Te₅H₆N₂O₄ [P1̄, #2] | ML-r2SCAN+rVV10 | energy separation ΔE to the next valence band 0.05 eV
Ba₃CaAs₂H₂ [I4/m, #87] | ML-r2SCAN+rVV10 | energy separation ΔE to the next valence band 0.02 eV
O9H19B10P [P-1] | ML-r2SCAN+rVV10 | energy separation ΔE to the next valence band 0.02 eV
K₃Sr₂PaO₆ [C2/m, #12] | ML-r2SCAN | energy separation ΔE to the next valence band 0.01 eV
K₂S₂ [Pbam, #55] | ML-r2SCAN+rVV10 | energy separation ΔE to the next valence band 0.00 eV
PbAl₂Ge₂O₈ [P3̄, #147] | ML-r2SCAN+rVV10 | energy separation ΔE to the next valence band 0.16 eV
YGaO3 [P63/mmc] | ML-r2SCAN | energy separation ΔE to the next valence band 0.20 eV
Tl₃Bi₂Cl₉ [P321, #150] | ML-r2SCAN+rVV10 | energy separation ΔE to the next valence band 0.50 eV
Zn₃GaS₄Cl [Cmc2₁, #36] | ML-r2SCAN+rVV10 | energy separation ΔE to the next valence band 0.00 eV
Hf₁₅ReO₃₂ [P1, #1] | ML-r2SCAN | energy separation ΔE to the next valence band 0.25 eV
K₅H₃Cl₂ [C2/m, #12] | ML-r2SCAN+rVV10 | energy separation ΔE to the next valence band 0.02 eV
YInO₂F₂ [Pnma, #62] | ML-r2SCAN | energy separation ΔE to the next valence band 0.01 eV